Estimates, from a fitted model

# ML-estimated thermal conductivity [W/mK]
Cd3Si2Se6 (P-31c): 1.16
In2Gd2Sm (I4/mmm): 7.4
Cr2BaS4: 1.80
Co4LaAs12: 4.24
Ag8CoRbS6: 0.306
K2Rh3As3: 13.7
AlSiTe3: 1.24
BiCu6Te6: 3.70
BiCuSeCl2: 0.82
AlLiS2: 10.4
Nb2PdSe6: 5.5
In2Zn4Mn3Te10: 1.58
Ga2Co (Fddd): 29.7
AgBTe2O8: 3.25
Cs3V5O14: 1.54
Ba3CaB4W3O19: 2.15
Tl2KI3: 0.342
ordered K0.5Rb0.5I (I4/mcm): 1.40
LiY0.99Er0.01F4: 5.6
Mg3As7F39: 1.95
LiNaSe (Pnma): 2.54
Cd0.7Be0.3Te: 1.88
CdGeTe2 (I-42d): 0.98
La13Eu3S24: 1.27
FeHfSb: 10.0
Bi2CdCa: 19.8
ordered Sn0.75Ge0.25Cd2: 22.6
ZrNa2SeO6: 2.87
Y3Ge: 2.12
BiK9Te6 (I4/mcm): 0.66
CuIn2S4: 1.97
YNaSiO3F2: 2.65